# Machine-learning estimates for possibly hypothetical materials (not calculations)

Cs6Se2SI12Br6 [I4/mmm] by ML-r2SCAN+rVV10 shifted to the HSE06 gap -> birefringence at long wavelengths 0.65
SnPb$_{4}$Tl$_{4}$ [I4/mmm, #139] by ML-DFT-r2SCAN -> bulk over shear modulus 5.35
VSrF$_{7}$ [P2$_{1}$/m, #11] by ML-r2SCAN + spin-orbit coupling -> valence spin splitting 0.00 meV
NiCu$_{2}$K$_{2}$F$_{12}$ [P$\bar{1}$, #2] by ML-r2SCAN+U -> hole density of states mass 7.6 m_e